Surrogate-model predictions

Calculations on Cmcm ZrSi2(010) on P63/mmc Ti3SiC2(0001) with ML-estimated r²SCAN+rVV10 yield a work of separation of 5.25 J/m².

Calculations on orthorhombic nickel monosilicide (001) on top of cubic scandium arsenide (100) with ML-estimated r²SCAN+rVV10 yield a work of separation of 1.58 J/m².

Calculations on a film of niobium(110) on ceria(110) (fluorite structure) with ML-estimated r²SCAN+rVV10 (remark: this method failed a lab check: a work of adhesion's change between two substrates) yield a work of separation of 2.81 J/m².

Calculations on cubic TiTc(100) on top of orthorhombic ditungsten carbide (010) with ML-estimated r²SCAN+rVV10 yield a work of separation of 5.52 J/m².

Calculations on cubic iron rhodium (110) on top of orthorhombic CaTi2O4(010) with ML-estimated r²SCAN+rVV10 yield a work of separation of 2.48 J/m².

With ML-estimated r²SCAN+rVV10, we obtain for P4/mmm FeNi(101) on Pm-3m SrTl(111) a work of separation of 2.06 J/m².

With ML-estimated r²SCAN+rVV10, we obtain for a film of rhodium(111) on calcium fluoride (111) (fluorite structure) (remark: this method failed a lab check: a work of adhesion's change between two substrates) a work of separation of 0.56 J/m².

With ML-estimated r²SCAN+rVV10, we obtain for cubic iron(111) on top of tetragonal Ti5Se4(110) a work of separation of 1.95 J/m².

Calculations on rhombohedral chromium germanium telluride (0001) on top of cubic cesium hexafluorogermanate (111) with ML-estimated r²SCAN+rVV10 yield a work of separation of 0.18 J/m².

With ML-estimated r²SCAN+rVV10, we obtain for I4/mmm MoSi2(001) on R-3m CdCl2(0001) (remark: this method failed a lab check: work of separation) a work of separation of 0.33 J/m².

Calculations on cubic calcium sulfide (100) on top of trigonal SrZn2As2(10-11) with ML-estimated r²SCAN+rVV10 yield a work of separation of 0.87 J/m².

With ML-estimated r²SCAN+rVV10, we obtain for trigonal titanium ditelluride (0001) on top of tetragonal HgCdTe2(112) [zincblende (110)] (remark: this method failed a lab check: work of separation) a work of separation of 0.21 J/m².